ML-r2SCAN meta-GGA predicts that Ca3Y2Sb4 in I4/mmm has a Fermi-level density of states g(EF) in the presence of SOC of 0.111 per eV per atom.